In₂HfO₅ (space group P2₁/c) by ML-r²SCAN => cohesive energy with spin-orbit coupling 5.55 eV/atom
BaSb₂Te₄ (space group R3m) by ML-r2SCAN+rVV10 => cohesive energy with spin-orbit coupling 2.97 eV/atom